Estimated by a model fitted to DFT

At the ML-estimated HSE06 level, the Cr$_\text{i}$–Ga$_\text{Zn}$ complex in InGaZnO$_{4}$ (IGZO) in P2/m (compositionally ordered alloy) (remark: shallow levels aren't counted) shows a (+4/+3) CTL above the VBM of 0.61 eV.